Learned estimates of DFT results for known or invented materials (not simulated directly):

GaPO4 (space group No. 30) was studied in ML-r2SCAN shifted to the HSE06 gap, where its birefringence Δn at 589 nm equals 0.0136.
Within ML-r2SCAN shifted to the HSE06 gap, PtSe (space group No. 84) is found to have a birefringence Δn at 589 nm of 0.52.
Within ML-r2SCAN+rVV10 shifted to the HSE06 gap, Re4Xe3O10F14 (space group No. 2) is found to have a birefringence Δn at 589 nm of 0.32.
WLi9N5 (space group No. 2) was studied in ML-r2SCAN shifted to the HSE06 gap, where its birefringence Δn at 589 nm equals 0.077.
MgGdNaCl6 (space group No. 5) was studied in ML-r2SCAN+rVV10 shifted to the HSE06 gap, where its birefringence Δn at 589 nm equals 0.0240.
Within ML-r2SCAN+rVV10 shifted to the HSE06 gap, C16H14O2Se (space group No. 2) is found to have a birefringence Δn at 589 nm of 0.34.
ScNd2Cs3S6 (space group No. 12) was studied in ML-r2SCAN+rVV10 shifted to the HSE06 gap, where its birefringence Δn at 589 nm equals 0.108.
Ti4ZnSi2SnO11 (space group P21) was studied in ML-r2SCAN+U shifted to the HSE06 gap, where its birefringence Δn at 589 nm equals 0.26.
Ga4BaSe7 (space group No. 31) was studied in ML-r2SCAN+rVV10 shifted to the HSE06 gap, where its birefringence Δn at 589 nm equals 0.090.
AuLaSrSe2S (space group No. 63) was studied in ML-r2SCAN shifted to the HSE06 gap, where its birefringence Δn at 589 nm equals 0.092.
Within ML-r2SCAN shifted to the HSE06 gap, Cr2Mn2BaF12 (space group No. 115) is found to have a birefringence Δn at 589 nm of 0.0134.
Within ML-r2SCAN shifted to the HSE06 gap, Li4Ba3Ti2N6 (space group Ima2) is found to have a birefringence Δn at 589 nm of 0.131.